Estimates for ideal, clean interfaces

[estimated r2SCAN+rVV10] Ba2MgWO6(110) [Fm-3m] on Si(110) [Fd-3m]: ideal work of separation (W_sep) = 1.56 J m-2
[estimated r2SCAN+rVV10] Rb2Se(111) [Fm-3m] on ZnPdF6(0001) [R-3]: ideal work of separation (W_sep) = 1.07 J m-2
[estimated r2SCAN+rVV10] InBi(102) [P4/nmm] on Al(111) [Fm-3m]: ideal work of separation (W_sep) = 0.75 J m-2
[estimated r2SCAN+rVV10] In(001) [I4/mmm] on ZrB12(100) [Fm-3m]: ideal work of separation (W_sep) = 2.02 J m-2
[estimated r2SCAN+rVV10] MnIr(110) [P4/mmm] on Cu3Au(111) [Pm-3m]: ideal work of separation (W_sep) = 3.51 J m-2
[estimated r2SCAN+rVV10] Ti5Si3(10-11) [P63/mcm] on YGe3(010) [Cmcm]: ideal work of separation (W_sep) = 3.37 J m-2
[estimated r2SCAN+rVV10] Fm-3m ThGe(100) on Fm-3m NaBr(100) (remark: this method failed a lab check: work of separation): ideal work of separation (W_sep) = 0.82 J m-2
[estimated r2SCAN+rVV10] Sr2TiO4(001) [I4/mmm] on PtGeSe(100) [Pca21]: ideal work of separation (W_sep) = 0.84 J m-2
[estimated r2SCAN+rVV10] Pd3S(001) [Cmcm] on Ti2GaN(0001) [P63/mmc]: ideal work of separation (W_sep) = 4.54 J m-2
[estimated r2SCAN+rVV10] YPt3(110) [Pm-3m] on Nb3Al2C(110) [P4132]: ideal work of separation (W_sep) = 5.32 J m-2
[estimated r2SCAN+rVV10] Fm-3m Cu(111) on Fm-3m Pt(110): ideal work of separation (W_sep) = 3.91 J m-2
[estimated r2SCAN+rVV10] Pd2Si(10-10) [P-62m] on YGa2(0001) [P6/mmm]: ideal work of separation (W_sep) = 3.33 J m-2
[estimated r2SCAN+rVV10] Bi2TeO6(010) [Cmce] on Si3Ge(110) [P-4m2] [diamond structure (100)]: ideal work of separation (W_sep) = 3.06 J m-2
[estimated r2SCAN+rVV10] La(001)/MgO(110) (remark: this method failed a lab check: a work of adhesion's change between two substrates): separation work = 1.86 J m-2
[estimated r2SCAN+rVV10] Na(110)/ZrN(110) (remark: this method has passed no lab check, and failed one on pairs that react): separation work = 1.24 J m-2
[estimated r2SCAN+rVV10] P21/c MoO2(10-1) on I4/mmm NbGa3(112): ideal work of separation (W_sep) = 1.5 J m-2